Within ML-r²SCAN, a neutral Se vacancy in Cu2GaBSe2S2 (space group C2) (Se-rich) is found to have a formation energy E$_f$ of 2.57 eV.
A neutral Sc vacancy in Sc3Au12Sn (space group P4/mmm) (Sc-rich) was studied in ML-r²SCAN, where its formation energy E$_f$ equals 2.63 eV.
Within ML-r2SCAN+U, a neutral Ti vacancy in Ti8La8O23 (space group I4mm) (Ti-rich) is found to have a formation energy E$_f$ of 1.26 eV.
The point defect Vac_Cu^0 in Cu2 Si2 Sm1 (space group I4/mmm, #139) (Cu-rich) was studied in ML-r²SCAN, where its formation energy E$_f$ equals 1.36 eV.
Within ML-r²SCAN, a neutral O vacancy in RbLiBe3O4 (space group P-1) (O-rich) is found to have a formation energy E$_f$ of 7.18 eV.
A neutral Vac$_\text{Si}$ center in Zr$_3$Si (space group Fm$\bar{3}$m, no. 225) (under silicon-rich conditions) was studied in ML-r²SCAN, where its formation energy E$_f$ equals 2.97 eV.
Within ML-r²SCAN, a neutral Vac$_\text{S}$ center in Mo$_3$S$_2$ (space group C2/m, no. 12) (under sulfur-rich conditions) is found to have a formation energy E$_f$ of 2.97 eV.
A neutral Vac$_\text{Pd}$ center in Cu$_2$Pd$_6$Al (space group Fmmm, no. 69) (under palladium-rich conditions) was studied in ML-r²SCAN, where its formation energy E$_f$ equals 1.35 eV.